compound  space group  system  theory  remark  result
Cs2PoF6  P-3m1  -  ML-r²SCAN  -  estimated band-gap energy 5.18 eV
Al₀.₂₅In₀.₇₅As/In₀.₂₅Al₀.₇₅As₀.₁₈₇₅Sb₀.₈₁₂₅ on a (110) In₀.₃₁₂₅Ga₀.₆₈₇₅Sb substrate  -  -  ML-HSE06+SOC  this method failed a lab check  conduction band lineup (In₀.₂₅Al₀.₇₅As₀.₁₈₇₅Sb₀.₈₁₂₅ measured from In₀.₇₅Al₀.₂₅As) 1.27 eV
a-Si₀.₆In₀.₄O₀.₇₂N₀.₇₂ in contact with Si₃Ge  -  -  ML-r2SCAN with hybrid band edges  a learned potential made the glass; this method failed a lab check  electron barrier height 0.32 eV
cubic Sr₈Zr₇Bi₂O₂₅  Pm3̄m  -  ML-r²SCAN  -  electron effective mass 0.73 m_0
rhombohedral HgZn₄BeTe₆  R3̄m  point defect Teᵢ  ML-HSE  further charges may be stable  acceptor ionization energy (−/0) 1.30 eV
Pd₅In₃/ZnO(0001̄) stack  -  -  ML-r2SCAN with HSE06 band edges  this method failed a lab check  n-type Schottky barrier height 0.44 eV
triclinic BInO₃  P1  (101̄) slab, from the bulk band edges  ML-r²SCAN  -  ionization energy 7.37 eV
non-crystalline Ta₀.₅₇La₀.₂₅Ti₀.₁₈O₂.₁₆  -  -  ML-r²SCAN  a learned potential made the glass  formation energy -3.08 eV atom⁻¹